Machine-learning estimates, not calculations

CuPd(110) on TaN(110) (rock salt structure) by ML-r²SCAN+rVV10 (remark: this method has passed no lab check, and failed one on pairs that react) => interface separation energy 3.8 J/m^2
Pm-3m TiIr3(111) on I4/mmm MoSi2(001) by ML-r²SCAN+rVV10 => work of separation per unit area 4.69 J/m^2